Machine-learning estimates, not calculations

When SrSnO3(001) with a CuS2(110) overlayer is calculated with ML-predicted r2SCAN+rVV10 (remark: this method failed a lab check: work of separation), the interface separation energy is 1.31 J/m^2.
When MgGeAs2(001) with a LaOBr(001) overlayer is calculated with ML-predicted r2SCAN+rVV10, the interface separation energy is 0.38 J/m^2.
When CuGaS2(101) with a Ta2Si(101) overlayer is calculated with ML-predicted r2SCAN+rVV10 (remark: this method failed a lab check: work of separation), the interface separation energy is 2.01 J/m^2.
We ran ML-predicted r2SCAN+rVV10 on CuZn(110) in contact with NbSi2(11−21) (remark: this method has passed no lab check, and failed one on pairs that react) and found that its work of interfacial separation per unit area is 2.81 J/m^2.
We ran ML-predicted r2SCAN+rVV10 on NaCl(100) with a Co2MnSi(211) overlayer (remark: this method failed a lab check: work of separation) and found that its interface separation energy is 0.54 J/m^2.
When Pmn21 AgCd2GaS4(010) on C2/c PrNbO4(22-1) is calculated with ML-predicted r2SCAN+rVV10, the interface separation energy is 0.92 J/m^2.
When Ba2SnO4(001) with an YGe(001) overlayer is calculated with ML-predicted r2SCAN+rVV10 (remark: this method failed a lab check: work of separation), the interface separation energy is 0.91 J/m^2.
We ran ML-predicted r2SCAN+rVV10 on Cmcm YGe(001) on I-42d CaGeN2(001) (remark: this method failed a lab check: work of separation) and found that its interface separation energy is 2.08 J/m^2.